Machine-learning estimates, not calculations

Formula, Space group, System, Method, Remark, Result
zinc blende Si₀.₅Ge₀.₅, -, "Pd-H pair (Pd_{Ge}–Hᵢ), an ordered alloy", ML-predicted hybrid DFT (HSE06), shallow levels aren't counted, (0/−) level's depth below the conduction band minimum 0.6 eV
monoclinic hafnium oxide, "P2₁/c, no. 14", Ca-N pair (Ca_{Hf}–Nᵢ), ML-hybrid DFT (HSE06), shallow levels aren't counted, (0/−) level's depth below the conduction band minimum 3.19 eV
beta-silicon nitride, -, As-vacancy pair (AsSi–VSi), estimated hybrid DFT (HSE06), shallow levels aren't counted, (0/−) level's depth below the conduction band minimum 4.59 eV
wurtzite zinc oxide, -, Ga-Ti pair (GaZn–TiZn), ML-predicted hybrid DFT (HSE06), shallow levels aren't counted, (3+/2+) level's depth below the conduction band minimum 0.65 eV
monoclinic ZrO2, P21/c, Nb on Zr's site next to P on O's site, ML-predicted hybrid DFT (HSE06), shallow levels aren't counted, (6+/4+) level's depth below the conduction band minimum 3.21 eV
4H-silicon carbide, -, Be-Nb pair (BeSi–NbC), ML-predicted hybrid DFT (HSE06), shallow levels aren't counted, (0/−) level's depth below the conduction band minimum 1.74 eV
zinc blende indium phosphide, -, Zn-Fe pair (Zn_{In}–Feᵢ), ML-hybrid DFT (HSE06), shallow levels aren't counted, (+/0) level's depth below the conduction band minimum 0.76 eV
h-boron nitride, -, Cl-P pair (ClN–PB), ML-estimated hybrid DFT (HSE06), shallow levels aren't counted, (2+/+) level's depth below the conduction band minimum 3.42 eV
romarchite (tin monoxide), -, Fe-Li pair (Fe_{Sn}–Liᵢ), surrogate hybrid DFT (HSE06), shallow levels aren't counted, (2+/+) level's depth below the conduction band minimum 0.55 eV